According to ML-r2SCAN, the Zr2Ti6N7 (111) surface (Fm-3m, No. 225) has a work function of 4.2 eV.

At the ML-r2SCAN level, the Nb12RhGe3 (321) surface (Fm-3, No. 202) shows a work function of 3.9 eV.

According to ML-r2SCAN, the CrFe4 (010) surface (Fmmm, No. 69) has a work function of 4.7 eV.

At the ML-r2SCAN level, the BaYFe3Si6Ge3 (131) surface (Cmcm, No. 63) shows a work function of 3.9 eV.

According to ML-r2SCAN, the Nb4Si (100) surface (C2/m, No. 12) has a work function of 3.9 eV.

According to ML-r2SCAN, the (314) surface of Ti3NbLa4 (I4/mmm) has a work function of 2.9 eV.

At the ML-r2SCAN level, the (31-1) surface of FeTiPd2Au4 (P2/c) shows a work function of 4.8 eV.

According to ML-r2SCAN+rVV10, the Ti3Sn (211) surface (Pm-3n, No. 223) has a work function of 3.9 eV.